Machine-learning estimates, not calculations

Q: What does ML-predicted HSE06 give for Ti on In's site next to interstitial Cu in zinc-blende InP (F-43m) (remark: shallow levels aren't counted)?
A: The transition level above valence band (+2/+1) is 0.63 eV.

Q: What does estimated HSE06 give for the Ca_Sn-Nb_Sn pair in rutile SnO2 (P42/mnm) (remark: shallow levels aren't counted)?
A: The (0/-1) level measured from the valence band maximum is 0.85 eV.

Q: What does ML-predicted HSE06 give for Ge on the Al sublattice with La on the Al sublattice as its nearest neighbour in w-AlN (remark: shallow levels aren't counted)?
A: The thermodynamic +1/-1 level above the valence band is 4.61 eV.

Q: What does ML-predicted HSE06 give for the P_Al-Sn_Al pair in sapphire (Al2O3) (remark: shallow levels aren't counted)?
A: The transition level for +1/-1 relative to the VBM is 5.46 eV.

Q: What does surrogate HSE06 give for the Ge_C-Ni_i pair in diamond (C) (remark: shallow levels aren't counted)?
A: The energy of the 0/-1 transition above the valence band top is 4.25 eV.

Task: estimate the ML-estimated HSE06 result for Sr on Ga's site next to Y on Ga's site in wurtzite GaN (remark: shallow levels aren't counted).
Answer: location of ε(+1/0) above the valence band edge 0.31 eV

Q: What does surrogate HSE06 give for the first-neighbour pair formed by the Cr interstitial and Ti substituting for Ge in Ge-I (remark: shallow levels aren't counted)?
A: The transition level above valence band (+1/0) is 0.73 eV.

Task: estimate the ML-estimated HSE06 result for the Cl-on-S substitution in the first coordination shell of one Ge atom in place of a host Mo atom in 2H-MoS2 (P63/mmc) (remark: shallow levels aren't counted).
Answer: thermodynamic 0/-1 level above the valence band 0.25 eV

Task: estimate the ML-estimated HSE06 result for a nearest-neighbor pair of an extra, interstitial K atom and Hf replacing an O atom in HfO2 (Pca21) (remark: shallow levels aren't counted).
Answer: transition level for +3/+1 relative to the VBM 3.55 eV

Q: What does surrogate HSE06 give for a vacant Zn site beside Te replacing an O atom in InGaZnO4 (P2/m) (an ordered alloy) (remark: shallow levels aren't counted)?
A: The 0/-2 ionization level above the VBM is 2.41 eV.

Q: What does estimated HSE06 give for Sc on Si's site next to interstitial Cr in diamond cubic Si (remark: shallow levels aren't counted)?
A: The transition level above valence band (+1/0) is 0.4 eV.

Task: estimate the estimated HSE06 result for Ba at a site normally held by Y immediately neighbouring C at a site normally held by O in bixbyite Y2O3 (remark: shallow levels aren't counted).
Answer: -1/-2 ionization level above the VBM 3.99 eV

Task: estimate the estimated HSE06 result for the Re_Zr-Ti_Zr pair in monoclinic ZrO2 (P21/c) (remark: shallow levels aren't counted).
Answer: location of ε(+3/+2) above the valence band edge 2.24 eV

Task: estimate the estimated HSE06 result for a nearest-neighbor pair of Ta on the Si site and Sb in place of one Si atom in 4H-SiC (P63mc) (remark: shallow levels aren't counted).
Answer: (+2/+1) level measured from the valence band maximum 1.84 eV

Task: estimate the estimated HSE06 result for the nearest-neighbour pair of F occupying one O site and Ta at a site normally held by Ga in β-Ga2O3 (C2/m) (remark: shallow levels aren't counted).
Answer: transition level above valence band (+3/+2) 2.86 eV

Task: estimate the ML-estimated HSE06 result for substitutional Mg on the Hf site next to the Ca_Zr substitutional defect in HfZrO4 (Pc) (an ordered alloy) (remark: shallow levels aren't counted).
Answer: ε(0/-1) − E_V 1.29 eV

Task: estimate the ML-predicted HSE06 result for interstitial F paired with the Se-on-O substitution at nearest-neighbour distance in wurtzite ZnO (remark: shallow levels aren't counted).
Answer: transition level above valence band (+2/+1) 0.29 eV

Q: What does surrogate HSE06 give for a nearest-neighbor pair of a N_O substitution and Be in place of one Ge atom in rutile GeO2 (remark: shallow levels aren't counted)?
A: The ε(-1/-2) − E_V is 1.81 eV.

Task: estimate the ML-estimated HSE result for Ge on La's site next to interstitial vanadium (V, which isn't a vacancy) in hexagonal La2O3 (P-3m1) (remark: shallow levels aren't counted).
Answer: triple acceptor level (2−/3−) above Ev 4.68 eV

Q: What does ML-estimated HSE give for Sc on Si's site next to interstitial vanadium (V, which isn't a vacancy) in alpha-quartz SiO2 (P3221) (remark: shallow levels aren't counted)?
A: The donor level (+/0) above E_v is 4.41 eV.

Q: What does ML-predicted HSE06 give for the 1NN complex of F at an interstitial site with one Re atom in place of a host Mg atom in rock-salt MgO (remark: shallow levels aren't counted)?
A: The transition level for +1/0 relative to the VBM is 3.94 eV.

Q: What does surrogate HSE06 give for As on Sc's site next to B on Sc's site in cubic Sc2O3 (Ia-3) (remark: shallow levels aren't counted)?
A: The energy of the +3/+2 transition above the valence band top is 0.3 eV.

Task: estimate the ML-estimated HSE06 result for B substituting for Ce paired with Sc at a Ce site in ceria (CeO2) (remark: shallow levels aren't counted).
Answer: transition level above valence band (+1/0) 0.96 eV

Task: estimate the estimated HSE06 result for S occupying one O site as a nearest neighbour of the Mg_Si substitutional defect in orthorhombic Si2N2O (remark: shallow levels aren't counted).
Answer: +1/0 level, VBM-referenced 1.72 eV

Task: estimate the ML-HSE06 result for the C_N-Ca_Si complex in β-Si3N4 (remark: shallow levels aren't counted).
Answer: transition level above valence band (+1/0) 1.42 eV

Q: What does ML-predicted HSE06 give for an empty La lattice site and a vacant Al site side by side in rhombohedral LaAlO3 (remark: shallow levels aren't counted)?
A: The transition level above valence band (-1/-2) is 0.99 eV.

Task: estimate the estimated HSE06 result for In on W's site next to interstitial vanadium (V, which isn't a vacancy) in 2H-WSe2 (P63/mmc) (remark: shallow levels aren't counted).
Answer: (0/1−) acceptor level above the valence band 1.45 eV

Q: What does surrogate HSE06 give for the Be_In-H_i pair in bixbyite In2O3 (remark: shallow levels aren't counted)?
A: The +1/0 charge-state transition energy above the VBM is 0.69 eV.

Task: estimate the ML-HSE06 result for a nearest-neighbor pair of a Ni_i interstitial and C substituting for Be in wurtzite BeO (remark: shallow levels aren't counted).
Answer: transition level above valence band (+4/+3) 1.55 eV

Q: What does ML-estimated HSE06 give for an extra Cr atom between lattice sites in the first coordination shell of Ge on the Ca sublattice in fluorite CaF2 (remark: shallow levels aren't counted)?
A: The transition level above valence band (+2/+1) is 4.32 eV.

Q: What does ML-predicted HSE06 give for interstitial carbon next to a sodium atom at an interstitial site in SiGe, ordered as zinc blende (the real alloy is random) (remark: shallow levels aren't counted)?
A: The 0/-1 charge-state transition energy above the VBM is 0.64 eV.

Q: What does estimated HSE06 give for a nearest-neighbor pair of silicon replacing a tellurium atom and an indium atom occupying a cadmium site in sphalerite-type CdTe (remark: shallow levels aren't counted)?
A: The thermodynamic +1/-1 level above the valence band is 0.41 eV.